# Properties predicted by machine learning (not calculations)

Crystal, Space group, Theory, Remark, Result
Bi4Zn2Sr3, C2/m, ML-r²SCAN, -, plasma frequency 2.21 eV
"hexagonal YSi2 (10-11) on a cubic BN (100) substrate, lattice match 2", -, ML-r2SCAN+rVV10 with HSE06 band edges, this method failed a lab check, Schottky barrier to the conduction band 3.14 eV
ZrTa2V2Cr, Fd-3m, ML-PBEsol with spin–orbit coupling, -, intrinsic resistivity at 300 K 129 μΩ·cm
BaKSb, P63/mmc, ML-r2SCAN+rVV10, -, conduction-band effective mass 0.36 mₑ